an ML model of the study of adsorption in HSE06+D4 (starting from r2SCAN's structures) predicts that a (001)-oriented Sc$_3$ZnIn$_2$ surface in P4/mmm has an energy of adsorption of hydrogen from D4-corrected HSE06 of -0.99 eV.